Machine-learning estimates, not calculations

| Compound | Symmetry | System | Functional | Remark | Result |
|---|---|---|---|---|---|
| alpha-quartz SiO2 | - | tin substituting for silicon beside bromine replacing an oxygen atom | ML-estimated HSE06 | shallow levels aren't counted | E(+2/+1) − E_VBM 0.16 eV |
| zinc-blende GaAs | F-43m | complex of the Sn_Ga substitutional defect and Se occupying one As site at nearest-neighbour separation | ML-HSE06 | - | energy lowering upon pairing, Se_As(+1) + Sn_Ga(+1) + 2 e⁻ → Se_As–Sn_Ga(0) 0.16 eV |
| diamond cubic Si | Fd-3m | interstitial Co next to interstitial F | ML-predicted HSE06 | - | binding energy of the pair in charge state 0 0.95 eV |
| wurtzite BeO | P63mc | Zn at a site normally held by Be as a nearest neighbour of the Li-on-Be substitution | ML-estimated HSE06 | shallow levels aren't counted | transition level for +1/0 relative to the VBM 0.5 eV |
| tetragonal SrTiO3 | I4/mcm | La substituting for Sr beside Ba in place of one Sr atom | ML-HSE06 | - | binding energy when E_F lies at the conduction band's bottom -0.22 eV |
| α-Al2O3 | - | Cl on O's site next to interstitial Na | ML-estimated HSE06 | shallow levels aren't counted | +2/0 charge-state transition energy above the VBM 6.95 eV |
| Ge | - | Te_Ge–V_Ge complex in the +2 charge state, diamond-cubic | estimated r2SCAN | - | activation energy for migration 1.33 eV |
| ZrO2 | - | interstitial Ti atoms in charge state +4, tetragonal | ML-r2SCAN | - | long-range migration barrier 2.51 eV |
| GeO2 | P3121 | Mn migration by the interstitial mechanism, α-quartz, charge +1 | ML-r2SCAN | - | migration enthalpy 0.3 eV |
| bixbyite In2O3 | Ia-3 | S substituting for O beside a Li_In substitution | estimated HSE06 | shallow levels aren't counted | 0/-2 level below the conduction band minimum 0.06 eV |
| fluorite CaF2 | - | substitutional As on the F sublattice next to a Sc atom occupying a Ca site | surrogate HSE06 | - | binding energy (positive if they attract) (As_F(+4) + Sc_Ca(+1) → As_F–Sc_Ca(+5)) -0.91 eV |
| rock-salt MgO | - | 1NN complex of Ge occupying one Mg site with Zr on the Mg sublattice | surrogate HSE06 | shallow levels aren't counted | 0/-1 level relative to the VBM 5.76 eV |
| 4H-SiC | P63mc | complex of a bromine atom occupying a carbon site and substitutional selenium on the carbon sublattice | surrogate HSE06 | - | fixed-charge binding energy for Br_C(+1) + Se_C(0) → Br_C–Se_C(+1) 0.47 eV |
| rhombohedral perovskite LaAlO3 | - | Ca_La-Zr_Al pair | surrogate HSE06 | - | equilibrium binding energy at the conduction band's bottom 0.26 eV |
| zinc-blende AlAs | - | interstitially diffusing Si in charge state 0 | ML-predicted r2SCAN | - | migration barrier 0.89 eV |
| zinc-blende SiGe | - | C_i-O_i complex, an ordered alloy | ML-HSE06 | shallow levels aren't counted | energy of the 0/-1 transition below the conduction band bottom 0.01 eV |
| HfZrO4 | Pc | Sb on the Hf site beside a Be atom occupying a Hf site, an ordered alloy | ML-predicted HSE06 | - | binding energy for Be_Hf(0) + Sb_Hf(+1) → Be_Hf–Sb_Hf(+1) 0.51 eV |
| HfO2 | Pca21 | Ta_Hf substitution beside B at a Hf site | ML-predicted HSE06 | shallow levels aren't counted | transition level below conduction band (-6/-8) 0.05 eV |
| anatase (TiO2) | - | Nb on the Ti site next to interstitial Cl | estimated HSE06 | - | defect-pair binding energy for Nb_Ti(+1) + Cl_i(-1) → Nb_Ti–Cl_i(0) 0.18 eV |
| cuprite (Cu2O) | - | Ta_Cu-Mn_i pair | surrogate HSE06 | - | association energy for Ta_Cu(+1) + Mn_i(0) → Ta_Cu–Mn_i(+1) 0.97 eV |
| wurtzite ZnO | - | C in place of one Zn atom paired with Ga on the Zn site | surrogate HSE06 | - | complex binding energy, C_Zn(0) + Ga_Zn(+1) → C_Zn–Ga_Zn(+1) 0.28 eV |
| ZrSiO4 | I41/amd | P at a site normally held by Zr next to S at a site normally held by O | ML-estimated HSE06 | shallow levels aren't counted | thermodynamic +1/-1 level above the valence band 4.63 eV |
| ZnSe | F-43m | C interstitial in the +2 charge state, zinc-blende | estimated HSE06 | - | long-range migration barrier 1 eV |
| Sc2O3 | Ia-3 | Mn on interstitial sites with charge +3, bixbyite | ML-predicted r2SCAN | - | long-range migration barrier 1.31 eV |
| wurtzite AlN | - | interstitial C next to interstitial Co | surrogate HSE06 | - | energy lowering upon pairing, C_i(-1) + Co_i(+1) → C_i–Co_i(0) 2.01 eV |
| ZnS | - | interstitial Pd atoms in charge state 0, zinc-blende | ML-estimated r2SCAN | - | activation energy for migration 0.57 eV |
| crystalline InGaZnO4, with Ga and Zn ordered in rows | - | Cd_In-Na_In pair | ML-HSE06 | - | binding energy of the complex formed via Cd_In(-1) + Na_In(-2) → Cd_In–Na_In(-3) -0.75 eV |
| zinc-blende InP | F-43m | Nb on In's site next to Si on In's site | surrogate HSE06 | - | binding energy (attraction positive) for Nb_In(+1) + Si_In(+1) → Nb_In–Si_In(+2) -0.23 eV |
| wurtzite GaN | - | Be replacing a Ga atom paired with Te in place of one N atom | surrogate HSE06 | shallow levels aren't counted | E(+1/0) − E_VBM 0.81 eV |
| bulk hexagonal BN | - | one Li atom in an interstitial position adjacent to Cd on the B sublattice | ML-estimated HSE06 | shallow levels aren't counted | position of the +1/0 level above the VBM 0.71 eV |
| rutile SnO2 | P42/mnm | complex of a Mn atom occupying a Sn site and Ta substituting for Sn | surrogate HSE06 | - | binding energy (positive if they attract) (Mn_Sn(+1) + Ta_Sn(+1) → Mn_Sn–Ta_Sn(+2)) -0.13 eV |